Machine-learning estimates, not calculations

Q: What does surrogate r2SCAN+rVV10 give for YbHg (110) (Pm-3m) covered by NdHg (110) (Pm-3m)?
A: The work of separation is 1.99 J/m².

Task: estimate the surrogate r2SCAN+rVV10 result for Ca3SnO (110) (Pm-3m) covered by Tl2PtCl6 (110) (Fm-3m).
Answer: work of separation 1.82 J/m²

Task: estimate the surrogate r2SCAN+rVV10 result for HfB2 (0001) (P6/mmm) covered by Y4C5 (010) (Pbam).
Answer: work of separation 4.37 J/m²

Q: What does surrogate r2SCAN+rVV10 give for RhF3 (01-12) (R-3c) covered by AlN (11-20) (P63mc)?
A: The work of separation is 2.59 J/m².